Machine-learning estimates, not calculations

We ran estimated HSE06 on Li substituting for La paired with the Sr_La substitutional defect at nearest-neighbour distance in hexagonal La2O3 (remark: shallow levels aren't counted) and found that its transition level above valence band (-1/-3) is 1.52 eV.

We ran ML-predicted r2SCAN on C hopping via vacancies in Y3Al5O12 [Ia-3d] (garnet, on O's site, paired with a vacancy of O, charge 0) and found that its migration barrier is 1.84 eV.